Estimates, from a fitted model

For each compound: ML-estimated dielectric constant; ML-estimated shear modulus [GPa]; ML-estimated hardness [HV]; ML-estimated bulk modulus B [gigapascals]
SrTa₂CuO₇ (space group P2₁/c, No. 14), 32.7 72 897 140
Ga₀.₂₃₂₅Fe₀.₆₉₇₅O, 16.1 56 632 157
ScEu₄Se₆N, 16.4 30 288 67
Fe₀.₉₆Ni₀.₀₄Bi₂O₄, 22.0 25 281 56
RuBr₂O (space group Immm, No. 71), 14.9 19 217 30.2
Eu₂CoPtO₆, 15.7 57 935 173
LiEuO₂, 15.2 52 634 106
Ta₂Te₂O₇, 33.0 51 664 80